According to ML-r2SCAN+rVV10, the Ir (001)/Ti-ended Ti5Si3 (0001) interface (remark: this method failed a lab check) has a work of interfacial separation per unit area of 5.5 J m-2. At the ML-r2SCAN+rVV10 level, the Na (110)/V2C (111) interface (remark: this method failed a lab check) shows a work of interfacial separation per unit area of 1.3 J m-2.